Estimates, from a fitted model

compound | ML-estimated thermal conductivity [W/(m K)]
Cu₂Te₃Zn = 15.6
MnS3C = 3.16
K2TiBe2S5 = 1.73
Yb0.15Ho0.85H2BrO2 = 2.04
As₂Ca₂Mn = 2.81
AsBeTl = 4.00
Al₅Ba₂P₅ = 2.69
GeCd8Sn3 = 22.6
Cu₀.₇₅Ag₀.₂Ga₀.₆In₀.₄Te₂ = 1.88
Zn₂Ge₀.₁₂Si₀.₈₈ = 5.1
Sc₂Se₃ = 2.88
O₆SSr₂Y = 1.95
Al0.04In0.96Sb = 6.7
Cu₀.₂₉Co₀.₇₁Cr₂O₄ = 6.9
BiLiSe₂ = 0.81
Ru1.023Sb0.94Ge0.06 = 5.4
KO₆Si₂Yb = 4.49
GdO₈RbTe₂ = 2.66
LiAl2AgS4 = 1.59
Br₇FeK₃Tl = 0.60
Sm2Zr1.5Pb0.5O7 = 1.44
BNaP₂Rb₂ = 1.24
CrMg₉Sb₈ = 1.99
CrGeS₅Sc₃ = 1.76